Predictions of a model fitted to DFT for known or invented materials

Compound	Theory	Remark	Result
interface of InxGa1−xAs (x = 0.9375) with AlAs1−xSbx (x = 0.625), pseudomorphic on GaAs(001)	ML-HSE06+SOC	this method failed a lab check	CBO (AlAs0.375Sb0.625 relative to In0.9375Ga0.0625As) 0.65 eV
interface of HgxZn1−xTe (x = 0.5) with CdxMg1−xTe (x = 0.6875), pseudomorphic on CdTe(001)	ML-HSE06+SOC	this method failed a lab check	CBO (Cd0.6875Mg0.3125Te relative to Hg0.5Zn0.5Te) 0.71 eV
interface of Al0.3125Ga0.6875As0.875P0.125 with AlAs1−xPx (x = 0.3125), pseudomorphic on InP(001)	ML-HSE06+SOC	this method failed a lab check	CBO (AlAs0.6875P0.3125 relative to Al0.3125Ga0.6875As0.875P0.125) -0.10 eV
interface of InxGa1−xP (x = 0.8125) with InxAl1−xAs (x = 0.0625), pseudomorphic on ZnSe0.25Te0.75(001)	ML-HSE06+SOC	this method failed a lab check	CBO (In0.0625Al0.9375As relative to In0.8125Ga0.1875P) 0.38 eV
interface of CdxMg1−xSe (x = 0.3125) with HgxZn1−xS (x = 0.6875), pseudomorphic on GaAs(001)	ML-HSE06+SOC	this method failed a lab check	CBO (Hg0.6875Zn0.3125S relative to Cd0.3125Mg0.6875Se) -1.29 eV
interface of InAs1−xPx (x = 0.0625) with Cd0.4375Mg0.5625S0.375Se0.625, pseudomorphic on GaSb(001)	ML-HSE06+SOC	this method failed a lab check	CBO (Cd0.4375Mg0.5625S0.375Se0.625 relative to InAs0.9375P0.0625) 0.84 eV
In0.4375Ga0.5625Sb/In0.4375Al0.3125Ga0.25As0.0625Sb0.9375 on InP(001)	ML-HSE06+SOC	this method failed a lab check	CBO (In0.4375Al0.3125Ga0.25As0.0625Sb0.9375 relative to In0.4375Ga0.5625Sb) 0.14 eV
interface of ZnxMg1−xSe (x = 0.5) with Al0.8125Ga0.1875As0.625Sb0.375, pseudomorphic on ZnSe(001)	ML-HSE06+SOC	this method failed a lab check	CBO (Al0.8125Ga0.1875As0.625Sb0.375 relative to Zn0.5Mg0.5Se) 0.04 eV
interface of Ge1−xSnx (x = 0.0625) with Al0.4375Ga0.5625As0.5625P0.4375, pseudomorphic on GaAs(110)	ML-HSE06+SOC	this method failed a lab check	CBO (Al0.4375Ga0.5625As0.5625P0.4375 relative to Ge0.9375Sn0.0625) 0.32 eV
In0.1875Al0.75Ga0.0625As/GaP on GaP(001)	ML-HSE06+SOC	this method failed a lab check	CBO (GaP relative to In0.1875Al0.75Ga0.0625As) 0.47 eV
interface of indium arsenide with InxAl1−xSb (x = 0.625), pseudomorphic on InAs(110)	ML-HSE06+SOC	this method failed a lab check	CBO (In0.625Al0.375Sb relative to InAs) 1.11 eV
interface of InxGa1−xAs (x = 0.3125) with AlxGa1−xAs (x = 0.1875), pseudomorphic on GaAs(001)	ML-HSE06+SOC	this method failed a lab check	CBO (Al0.1875Ga0.8125As relative to In0.3125Ga0.6875As) 0.42 eV
interface of AlxGa1−xAs (x = 0.375) with AlAs1−xSbx (x = 0.1875), pseudomorphic on Al0.6875Ga0.3125As(001)	ML-HSE06+SOC	this method failed a lab check	CBO (AlAs0.8125Sb0.1875 relative to Al0.375Ga0.625As) -0.25 eV
interface of In0.4375Al0.3125Ga0.25As with InxAl1−xAs (x = 0.625), pseudomorphic on InP(001)	ML-HSE06+SOC	this method failed a lab check	CBO (In0.625Al0.375As relative to In0.4375Al0.3125Ga0.25As) 0.03 eV
interface of AlxGa1−xAs (x = 0.875) with InxAl1−xP (x = 0.625), pseudomorphic on GaAs(001)	ML-HSE06+SOC	this method failed a lab check	CBO (In0.625Al0.375P relative to Al0.875Ga0.125As) 0.08 eV
interface of aluminum antimonide with AlAs1−xSbx (x = 0.6875), pseudomorphic on In0.125Al0.875Sb(001)	ML-HSE06+SOC	this method failed a lab check	CBO (AlAs0.3125Sb0.6875 relative to AlSb) -0.32 eV
interface of In0.3125Ga0.6875As0.75P0.25 with Zn0.5Mg0.5S0.875Se0.125, pseudomorphic on GaAs(110)	ML-HSE06+SOC	this method failed a lab check	CBO (Zn0.5Mg0.5S0.875Se0.125 relative to In0.3125Ga0.6875As0.75P0.25) 0.38 eV
In0.125Al0.1875Ga0.6875N/Al0.0625Ga0.9375N on AlN(0001)	ML-HSE06+SOC	this method failed a lab check	CBO (Al0.0625Ga0.9375N relative to In0.125Al0.1875Ga0.6875N) 0.28 eV
interface of aluminum phosphide with Al0.25Ga0.75As0.8125Sb0.1875, pseudomorphic on GaAs(110)	ML-HSE06+SOC	this method failed a lab check	CBO (Al0.25Ga0.75As0.8125Sb0.1875 relative to AlP) 0.43 eV
In0.8125Al0.1875P/In0.125Al0.875As0.8125Sb0.1875 on InP(110)	ML-HSE06+SOC	this method failed a lab check	CBO (In0.125Al0.875As0.8125Sb0.1875 relative to In0.8125Al0.1875P) 0.42 eV
interface of GaAs1−xPx (x = 0.125) with InxGa1−xAs (x = 0.25), pseudomorphic on GaAs(001)	ML-HSE06+SOC	this method failed a lab check	CBO (In0.25Ga0.75As relative to GaAs0.875P0.125) -0.31 eV
interface of InxGa1−xAs (x = 0.0625) with AlAs1−xPx (x = 0.5), pseudomorphic on GaP(001)	ML-HSE06+SOC	this method failed a lab check	CBO (AlAs0.5P0.5 relative to In0.0625Ga0.9375As) -0.41 eV
Al0.1875Ga0.8125N/InN on GaN(0001)	ML-HSE06+SOC	this method failed a lab check	CBO (InN relative to Al0.1875Ga0.8125N) -1.55 eV
interface of In0.25Ga0.75As0.125P0.875 with MgS1−xTex (x = 0.4375), pseudomorphic on InP(001)	ML-HSE06+SOC	this method failed a lab check	CBO (MgS0.5625Te0.4375 relative to In0.25Ga0.75As0.125P0.875) 0.78 eV
interface of Al0.5Ga0.5As0.625P0.375 with GaP1−xSbx (x = 0.375), pseudomorphic on In0.5625Ga0.4375P(001)	ML-HSE06+SOC	this method failed a lab check	CBO (GaP0.625Sb0.375 relative to Al0.5Ga0.5As0.625P0.375) 0.20 eV
interface of In0.5625Al0.4375As0.25P0.75 with Cd0.5Mg0.5S0.3125Se0.3125Te0.375, pseudomorphic on InP(001)	ML-HSE06+SOC	this method failed a lab check	CBO (Cd0.5Mg0.5S0.3125Se0.3125Te0.375 relative to In0.5625Al0.4375As0.25P0.75) -0.22 eV
interface of gallium antimonide with gallium arsenide, pseudomorphic on In0.1875Al0.8125Sb(001)	ML-HSE06+SOC	this method failed a lab check	CBO (GaAs relative to GaSb) -0.69 eV
interface of In0.1875Al0.5625Ga0.25As0.9375Sb0.0625 with Si1−xSnx (x = 0.125), pseudomorphic on Si0.75Ge0.25(001)	ML-HSE06+SOC	this method failed a lab check	CBO (Si0.875Sn0.125 relative to In0.1875Al0.5625Ga0.25As0.9375Sb0.0625) -0.35 eV
interface of Si1−xGex (x = 0.84375) with germanium, pseudomorphic on Si0.5625Ge0.4375(110)	ML-HSE06+SOC	this method failed a lab check	CBO (Ge relative to Si0.15625Ge0.84375) -0.01 eV
interface of Al0.5625Ga0.4375As0.6875P0.3125 with Cd0.875Mg0.125S0.8125Te0.1875, pseudomorphic on Ge(110)	ML-HSE06+SOC	this method failed a lab check	CBO (Cd0.875Mg0.125S0.8125Te0.1875 relative to Al0.5625Ga0.4375As0.6875P0.3125) -0.76 eV
In0.4375Ga0.5625As0.4375Sb0.5625/AlAs0.375Sb0.625 on InP(001)	ML-HSE06+SOC	this method failed a lab check	CBO (AlAs0.375Sb0.625 relative to In0.4375Ga0.5625As0.4375Sb0.5625) 0.52 eV
interface of indium phosphide with MgSe1−xTex (x = 0.0625), pseudomorphic on In0.75Al0.25P0.9375Sb0.0625(110)	ML-HSE06+SOC	this method failed a lab check	CBO (MgSe0.9375Te0.0625 relative to InP) 0.69 eV